# Approximate values from a learned model for possibly hypothetical materials

formula  space group  case  theory  remark  result
Ge1 Nb1 Te4 V1  No. 4  one vanadium and one tellurium atom with their lattice sites swapped, charge: 0  ML-r2SCAN+rVV10  -  energy cost of swapping two nearby atoms 4.1 eV
As1 P1 Se3  No. 14  -  ML-r²SCAN  -  shear modulus G 8 GPa
Ni1 Ti2 Zn1  No. 99  -  ML-r²SCAN  -  predicted electronic band gap 0.0 eV
Ir5 Rh4  No. 12  (Rh_Ir + Ir_Rh) defect complex, charge: 0  ML-r²SCAN  -  energy cost of swapping two nearby atoms -0.1 eV
Co1 Fe1 Mn1 Pt1  No. 216  -  ML-r²SCAN  -  B_0 183 GPa
Cd0.25Mg0.75S0.5625Te0.4375/MgSe0.625Te0.375 on InP(001)  -  -  ML-HSE06 + SOC  this method failed a lab check  ΔE_v (first layer relative to the second layer) 0.1 eV
Si16B15N  Pm  -  ML-DD-r2SCANH  -  predicted electronic band gap 1.0 eV
La5Zn2O2  R-3m  -  ML-r2SCAN+rVV10  -  formation enthalpy -1.4 eV/atom
Pm-3m Ti3AlN(110) on Pm-3m Rb3AuO(110)  -  -  ML-r2SCAN+rVV10  this method failed a lab check  work of separation W_sep 2.2 J/m2
Au1 Sb3(10-14)  No. 166  -  ML-r2SCAN+rVV10  -  WF 4.5 eV
SrZn(SO4)2  C2/m  -  ML-r²SCAN  -  B_0 64 GPa
Ag2 As1 Na1 O4  No. 121  -  ML-G0W0 with spin-orbit coupling  -  predicted electronic band gap 2.2 eV